# Learned estimates of DFT results for known or invented materials (not simulated directly)

Mo2Ir5Pd in Amm2, no. 38 was studied in ML-DFT (r2SCAN), where its Drude plasma energy ħΩ_p equals 4.22 eV.